A fitted model's guesses (not calculations)

With ML-r²SCAN+rVV10, we obtain for the (0001) face of Cs₃NaS₈W₂ (P-3m1, no. 164) a surface energy of 0.20 J/m².
Calculations on the (11-20) face of Cs₂F₅Lu (R3m, no. 160) (from the bulk band edges) with ML-r²SCAN+U yield an ionization potential of 7.15 eV.
With ML-r2SCAN meta-GGA, we obtain for Ta3MgC2 (P63/mmc) a mean linear thermal expansion at 300 K of 6.0 ppm/K.
Calculations on a CoSi₂(111) contact to ML GeS with ML-r²SCAN+rVV10 with HSE06 band edges (remark: this method failed a lab check) yield an electron barrier of 1.29 eV.
Calculations on glassy Hf₀.₇₁Ta₀.₁₆Nb₀.₀₈Al₀.₀₅O₂.₀₉₅ with ML-r²SCAN+rVV10 (remark: a learned potential made the glass) yield a density of 8.58 g/cm³.
Calculations on the junction between HgCdSe (31.25% Hg) and ZnTe, coherently strained to (001)-oriented ZnTe with ML-HSE06 + SOC (remark: this method failed a lab check) yield a hole barrier from the first layer into the second of -0.53 eV.
With ML-r2SCAN meta-GGA, we obtain for the point defect Va_V⁰ in O₇₂RaSr₁₁V₂₄ (Pm, no. 6) (V-rich regime) a defect formation energy of 10.86 eV.
Calculations on Ag₂CdGeTe₄ (I-4, no. 82) with ML-HSEsol yield a predicted band gap of 0.83 eV.